Surrogate-model predictions

With ML-hybrid DFT (HSE06), we obtain for Ba on Hf's site next to interstitial O in monoclinic HfO2 (P21/c) a binding energy Eb (energy cost of separating the pair) for neutral pair from neutral constituents of 1.6 eV.